Estimated by a model fitted to DFT

Calculations on Cmcm FeAl6(100) on F-43m ScPtSb(110) with estimated r2SCAN+rVV10 (remark: this method failed a lab check: work of separation) yield a work of separation per unit area of 2.2 J m⁻².
Calculations on PdSb2(111) (Pa-3) grown on CoPt(101) (P4/mmm) with estimated r2SCAN+rVV10 yield a work of separation per unit area of 2.5 J m⁻².
Calculations on Cu2CdSiTe4(103) (I-42m) grown on Rb2ZnCl4(001) (Pnma) with estimated r2SCAN+rVV10 yield a work of separation per unit area of 0.3 J m⁻².
With estimated r2SCAN+rVV10, we obtain for ZnS(0001)A (P6_3mc) grown on KErTe2(0001) (R-3m) a work of separation per unit area of 0.3 J m⁻².
Calculations on Ca(111) (Fm-3m) grown on MoO2(100) (P4_2/mnm) with estimated r2SCAN+rVV10 yield a work of separation per unit area of 2.9 J m⁻².
Calculations on P63/mmc V2AlC(0001) on I4/mcm CoSn2(101) with estimated r2SCAN+rVV10 yield a work of separation per unit area of 3.5 J m⁻².
Calculations on Au(111) (Fm-3m) grown on BaO(100) (Fm-3m) with estimated r2SCAN+rVV10 (remark: this method failed a lab check: work of separation) yield a work of separation per unit area of 0.7 J m⁻².
With estimated r2SCAN+rVV10, we obtain for Cmc21 Bi2GeO5(100) on Fm-3m RbBr(100) a work of separation per unit area of 0.4 J m⁻².
With estimated r2SCAN+rVV10, we obtain for LaZn(110) (Pm-3m) grown on TiSi2(021) (Cmcm) a work of separation per unit area of 2.5 J m⁻².
With estimated r2SCAN+rVV10, we obtain for Ag2F(10-10) (P-3m1) grown on V3B2(100) (P4/mbm) a work of separation per unit area of 3.9 J m⁻².
Calculations on Pt3Sn(111) on MoB2(10−14) (rhombohedral MoB2 structure) with estimated r2SCAN+rVV10 (remark: this method has passed no lab check, and failed one on pairs that react) yield an interface separation energy of 3.5 J m⁻².
With estimated r2SCAN+rVV10, we obtain for I4/mmm TaNi2(001) on Fm-3m YSb(100) a work of separation per unit area of 2.8 J m⁻².
Calculations on Fdd2 Ba3P4(110) on F-43m CdSe(100) with estimated r2SCAN+rVV10 yield a work of separation per unit area of 0.9 J m⁻².
Calculations on Ti2N(110) (P4_2/mnm) grown on ZnO(11-20) (P6_3mc) with estimated r2SCAN+rVV10 (remark: this method failed a lab check: work of separation) yield a work of separation per unit area of 3.5 J m⁻².
Calculations on V2AlC(0001) (P6_3/mmc) grown on PbS(111) (Fm-3m) with estimated r2SCAN+rVV10 (remark: this method failed a lab check: work of separation) yield a work of separation per unit area of 2 J m⁻².
Calculations on Nb5Te4(100) (I4/m) grown on Pd(100) (Fm-3m) with estimated r2SCAN+rVV10 yield a work of separation per unit area of 1.9 J m⁻².
Calculations on As2O5(101) (P2_12_12_1) grown on GaF3(0001) (R-3c) with estimated r2SCAN+rVV10 yield a work of separation per unit area of 0.6 J m⁻².
With estimated r2SCAN+rVV10, we obtain for Pbcn W2C(010) on P63/mmc Mg(0001) a work of separation per unit area of 3 J m⁻².
With estimated r2SCAN+rVV10, we obtain for Bi2Ir2O7(100) (Fd-3m) grown on W(110) (Im-3m) a work of separation per unit area of 3.3 J m⁻².
Calculations on K3P(10-10) (P6_3/mmc) grown on LaRhO3(110) (Pnma) with estimated r2SCAN+rVV10 yield a work of separation per unit area of 1.4 J m⁻².
With estimated r2SCAN+rVV10, we obtain for Ag2BaSnSe4(001) (I222) grown on AgScO2(01-12) (R-3m) a work of separation per unit area of 0.5 J m⁻².
Calculations on TiSb2(101) (I4/mcm) grown on Pd7Se2(001) (P2_1/c) with estimated r2SCAN+rVV10 yield a work of separation per unit area of 2.5 J m⁻².
Calculations on Mo3Al2C(100) (P4_132) grown on Be(10-10) (P6_3/mmc) with estimated r2SCAN+rVV10 yield a work of separation per unit area of 3.6 J m⁻².
Calculations on PtCoO2(0001) (R-3m) grown on HfSe3(10-1) (P2_1/m) with estimated r2SCAN+rVV10 (remark: this method failed a lab check: work of separation) yield a work of separation per unit area of 3 J m⁻².
With estimated r2SCAN+rVV10, we obtain for Li3Sb(100) (Fm-3m) grown on NaBr(100) (Fm-3m) a work of separation per unit area of 0.4 J m⁻².
With estimated r2SCAN+rVV10, we obtain for P63/m Nb3Te4(10-10) on P42/nmc HfO2(001) (remark: this method failed a lab check: work of separation) a work of separation per unit area of 1.2 J m⁻².
With estimated r2SCAN+rVV10, we obtain for WSi2(101) (I4/mmm) grown on Co(10-10) (P6_3/mmc) a work of separation per unit area of 4.1 J m⁻².
Calculations on VB(111) (Cmcm) grown on FeAs2(010) (Pnnm) with estimated r2SCAN+rVV10 (remark: this method failed a lab check: work of separation) yield a work of separation per unit area of 2.4 J m⁻².
Calculations on V(110)/Sc-terminated ScB2(11−21) (aluminium diboride structure) with estimated r2SCAN+rVV10 (remark: this method has passed no lab check, and failed one on pairs that react) yield an interface separation energy of 3.1 J m⁻².
With estimated r2SCAN+rVV10, we obtain for Ir(111) on Ni2Si(101) (Co2Si structure) (remark: this method has passed no lab check, and failed one on pairs that react) an interface separation energy of 4.6 J m⁻².
With estimated r2SCAN+rVV10, we obtain for NbSi2(0001) (P6_222) grown on Co2B(211) (I4/mcm) a work of separation per unit area of 4.1 J m⁻².
Calculations on MoTe2(0001) (P6_3/mmc) grown on RbCaF3(110) (Pm-3m) with estimated r2SCAN+rVV10 yield a work of separation per unit area of 0.2 J m⁻².